Machine-learning estimates for possibly hypothetical materials (not first-principles results).

* ZnHfN2 (space group R-3m), (0001) surface: ML-DFT (r2SCAN) ionization potential (IP) 4.58 eV
* CdCeRbTe₃(010) surface (space group Cmcm, no. 63): ML-r²SCAN+rVV10 ionization potential (IP) 2.77 eV
* TiAc₂O₅(201) surface (space group Pna2₁, no. 33): ML-DFT (r2SCAN) ionization potential (IP) 5.19 eV
* ScNaSe₂(100) surface (space group Fd3̄m, no. 227): ML-r²SCAN+rVV10 ionization potential (IP) 5.30 eV
* strontium molybdate(VI) (space group I4₁/a, no. 88), (001) slab: ML-DFT (r2SCAN) ionization potential (IP) 7.41 eV
* calcium metatantalate(021) surface (space group Pbcn, no. 60): ML-DFT (r2SCAN) ionization potential (IP) 7.25 eV
* Na2Cd4InGaTe8 (space group P-3), (0001) surface: ML-DFT (r2SCAN) ionization potential (IP) 4.88 eV
* BeOsKH₇(011̄) surface (space group P1̄, no. 2): ML-DFT (r2SCAN) ionization potential (IP) 5.78 eV
* KLaS2 (space group R-3m), (10-14) surface: ML-DFT (r2SCAN) ionization potential (IP) 4.95 eV
* Li2MgPbS4 (space group I-42m), (001) surface: ML-r²SCAN+rVV10 ionization potential (IP) 5.71 eV
* Fe6In7GaO21 (space group P21/m), (10-1) surface: ML-r²SCAN+U ionization potential (IP) 5.84 eV
* GaAlS3 (space group Pnma), (001) surface: ML-r²SCAN+rVV10 ionization potential (IP) 6.76 eV
* ordered GeSb₀.₅As₁.₅(120) surface (space group Pmc2₁, no. 26): ML-r²SCAN+D4 ionization potential (IP) 5.06 eV
* magnesium dibromide(0001) surface (space group R3̄m, no. 166): ML-r²SCAN+rVV10 ionization potential (IP) 7.64 eV
* SbNaF₆(110) surface (space group P4₁22, no. 91): ML-r²SCAN+U ionization potential (IP) 10.27 eV
* IrBi₂SrRa₄O₁₂(101̄1) surface (space group R3̄, no. 148): ML-DFT (r2SCAN) ionization potential (IP) 2.89 eV